compound & symmetry & case & functional & remark & result \\
\hline
CdTe/CdTe₀.₇₅S₀.₂₅ heterojunction on a (110) In₀.₇₅Al₀.₂₅Sb substrate & - & - & ML-HSE06 + SOC & this method failed a lab check & electron barrier from the first layer into the second -0.39 eV \\
O12 Sr9 Y2 & C2/m & - & ML-DFT-HSE06 & without LO-TO splitting & highest zone-center phonon 501 cm⁻¹ \\
Cu1 In2 & Fm-3m & In and Cu on each other's sites, charge: 0 & ML-DFT-r2SCAN & - & energy to exchange two nearby atoms 1.54 eV \\
As2 K1 Mn2 Ni1 O10 Sb1 & P2₁/c & - & ML-r2SCAN+U+rVV10 and HSE06 & - & electronic permittivity 3.23 \\
Li5Sm5S4O6 & C2/c & - & ML-DFT-HSE06 & 4f levels left out & estimated band gap 3.91 eV \\
Cu1 Ga3 Zn1 & P2₁/c & - & ML-DFT-r2SCAN & - & plasma frequency 5.93 eV \\
As1 Pd6 Sn2 & P-62m & - & ML-DFT-r2SCAN & - & estimated band gap 0.00 eV \\
Al2 P4 Sr3(11-1) surface & C2/c & - & ML-DFT-r2SCAN & - & ionization energy 3.92 eV \\